Estimates, from a fitted model

Table. ML-estimated Young modulus [GPa].
intermetallic Pt0.95Rh0.05, 167
intermetallic Hf2.6Ni2Sn0.4 [P4_2/mnm], 184
Gd3Al, 67
SrH2O2, 48.4
CeCu2Si0.26Ge1.74, 143
In0.2As0.8 (indium arsenide), 61
HfS, 216
Cr0.9V0.1C0.97 (chromium vanadium carbide), 393
Si0.001Pb0.999, 26.9
V0.5Zr0.5C0.88 (vanadium zirconium carbide), 399
Ti1.9Nb6.1O0.02, 91
KB4.536Mn1.134, 223
GdVMo, 93
VRuP (vanadium ruthenium phosphide), 282
AsNi2, 105
Ti0.5Zr0.5N, 414
Nd2Lu2MgSe4S3, 81
Ti3AgC (titanium silver carbide), 211
Sr2Si17Rh, 130
V0.65Fe2.35Ge (vanadium iron germanide), 206
Hf0.8W0.2C (hafnium tungsten carbide), 458
intermetallic Al0.82V1.18Fe2, 316
Tb3Pr2NiAs3O16, 143
Ti3Si0.87Ge0.13C2, 333
Nb2S9 (niobium sulfide), 29.7
Ni1.83Mg0.17GeO4, 207
AgNdS2 (silver neodymium sulfide), 70
Zr2Nb3V2N (zirconium niobium vanadium nitride) [Fm-3m], 175
PN (phosphorus mononitride), 138
Ba5Mn, 14.5
intermetallic Mn2.07Co1.04Ga0.95Sn0.05, 196
Ti0.35Ta0.65C (titanium tantalum carbide), 531